Output of a DFT surrogate (not calculations).

[ML-DFT-r2SCAN] CdCeCu4 [F-43m]: spectral reflectance R(λ) at 633 nm = 61.7 %